{"formula": "InRhS3", "sg": "I41/amd", "xc": "ML-DFT (r2SCAN)", "remark": "without LO-TO splitting", "highest zone-center phonon [cm⁻¹]": 386}
{"formula": "tetragonal GaTaO4", "sg": "I41md, #109", "xc": "ML-r2SCAN+U", "hole mass [m_e]": 1.93}
{"formula": "triclinic ordered Hf0.5Ti0.5O2", "sg": "P-1, #2", "case": "H interstitial", "xc": "an ML model of the study of a defect (r2SCAN, against HSE06's band edges)", "remark": "further charges may be stable", "defect's formation energy in mid-gap, under the growth that favours it [eV]": 0.21}
{"formula": "orthorhombic GaSnO(BO3)", "sg": "Pnma, #62", "xc": "ML-r2SCAN+U and HSE06", "static dielectric constant": 11.6}